Estimates, from a fitted model

Columns: ML-estimated lattice parameter a [Å]; ML-estimated formation enthalpy [eV per atom]
trigonal SmPtZnAs2 (P-3m1) = 4.198 -0.9
HoCo9Mo2Rh (I4/mmm) = 5.870 -0.10
hexagonal Re0.41B2W0.59 (P63/mmc) = 3.006 -0.41
tetragonal Ba5Gd8Mn3.6Co0.4O21 (I4/m) = 9.80 -3.2
cubic Be2Ge (Fm-3m) = 5.271 -0.09
TiIr3O8 (Ia-3) = 5.924 -1.4
tetragonal Ba2CeTaFe6 (I4/m) = 7.65 0.02
rhombohedral Na8CeHf6O18 (R-3m) = 6.255 -3.1
cubic Sm3TlN (Pm-3m) = 4.894 -1.0
Cr1.04Fe0.96As (P-62m) = 6.193 -0.24
MgO6Rb2Te2 (R-3m) = 6.080 -1.8
tetragonal LuNi3P (P4/nmm) = 5.775 -0.8
cubic Be22Mo (Fd-3m) = 8.69 -0.08
Ho2TeO2 (P-3m1) = 3.860 -3.3
tetragonal SrLiYbF6 (P42/mnm) = 5.904 -4.0
tetragonal LuIn2Co5 (I4/mmm) = 6.139 -0.20